Machine-learning estimates, not calculations

[ML-predicted HSE] baddeleyite-type HfO2, Co_i-N_O associate (remark: shallow levels aren't counted): transition level above valence band (+2/+1) = 1.96 eV
[estimated HSE] 4H-SiC, Zn_C-Pt_Si associate: binding energy (positive if they attract) (Pt_Si(-1) + Zn_C(-1) → Pt_Si–Zn_C(-2)) = 1.26 eV